Ni4B3/Si(111) was studied in ML-r2SCAN with HSE06 band edges (remark: this method failed a lab check), where its Schottky barrier to the conduction band equals 0.6 eV.

Within ML-r2SCAN on a learned potential's paths, Sr_i migration in SrBa3Ge9 (P-3m1) (path: the easiest) is found to have a migration energy barrier of 0.6 eV.

monolayer GaTe on NiSi2(110) was studied in ML-r2SCAN+rVV10 with HSE06 band edges (remark: this method failed a lab check), where its Schottky barrier to the conduction band equals 0.9 eV.

Within ML-DFT-r2SCAN, YZn12/CdS(10-10) is found to have an interfacial energy γ of 0.2 J/m^2.